Estimated by a model fitted to DFT

Crystal; Functional; Remark; Work of separation [J/m²]
P63/mmc VP(10-10) on Pm-3m LuPd(111); ML-r²SCAN+rVV10; -; 2.8
CaIn₂P₂(0001) on a GaS(0001) substrate; ML-r²SCAN+rVV10; -; 0.38
Ru(0001) on a PtS₂(0001) substrate; ML-r²SCAN+rVV10; this method failed a lab check: work of separation; 2.04
Mg₄Nb₂O₉(0001) on a MgTiO₃(0001) substrate; ML-r²SCAN+rVV10; -; 2.59